Values estimated by a neural network for materials that may not exist (not calculations):

crystal & theory & ΔE$_v$ (SrSe relative to GeS) [eV] \\
\hline
cubic SrSe(100) on an orthorhombic GeS(100) substrate, coincidence cell 2 & ML-r2SCAN+rVV10 with HSE06 band edges & -0.3 \\